Neural-network predictions (not first-principles results).

| compound | symmetry | system | functional | remark | result |
|---|---|---|---|---|---|
| LuFTe | P-6m2 | - | ML-DFT-r2SCAN | - | mean electron mass 0.4 electron masses |
| La3AgIn2Se8 (010) surface | Pmc21 | - | ML-DFT-r2SCAN | - | surface energy 0.5 J/m² |
| Pt3Sn (111) deposited on SnO2-terminated BaSnO3 (001) | - | - | ML-r2SCAN+rVV10 | this method failed a lab check | work of separation 1.6 J/m² |
| MgSnP2 | P21/c | - | ML-HSEsol | - | electronic permittivity 8 |
| Pnma P2O5(100) on P63/m Si3N4(0001) | - | - | ML-r2SCAN+rVV10 with HSE06 band edges | - | valence offset (film less substrate) -4.8 eV |
| Hf2RhGa3 | P4mm | - | ML-DFT-r2SCAN | - | bulk modulus 139 GPa |
| ZrNCl monolayer/TaS2 interface | - | - | ML-r2SCAN+rVV10 with HSE06 band edges | this method failed a lab check | electron barrier 1.5 eV |
| Sr2CuF6 | Cmce | at T = 300 K | ML-DFT-r2SCAN | - | isotopically pure lattice thermal conductivity 2.6 W/(m K) |
| Nb5Ge2S3 | Pmc21 | - | ML-r2SCAN+U | without LO-TO splitting | top optical phonon 393 cm⁻¹ |
| LaInAgAu2S4 (103) surface | P-1 | - | ML-DFT-r2SCAN | - | surface energy 0.4 J/m² |
| PtS2 monolayer/AuAl2 (111) interface | - | - | ML-r2SCAN+rVV10 with HSE06 band edges | this method failed a lab check | electron barrier 1.0 eV |
| Ca2P2O7 | P-1 | Ca migration by the vacancy mechanism, charge: 2, path: the easiest | ML-HSE06 on a learned potential's paths | - | migration barrier 1.6 eV |
| Ni2PtTe6 (110) surface | C2/m | - | ML-DFT-r2SCAN | - | surface energy 0.3 J/m² |
| GaVMo3S8 | R3m | - | ML-r2SCAN+D4 | - | predicted band gap 0.4 eV |
| NaPt2S3 | R-3m | O_{S}, defect formation energy minimized over growth conditions | ML-r2SCAN+rVV10 with HSE06 band edges | further charges may be stable | formation energy with Fermi level in mid gap 1.5 eV |
| Ba4TeO2S | P3m1 | - | ML-r2SCAN and r2SCAN+rVV10 | - | static permittivity 15 |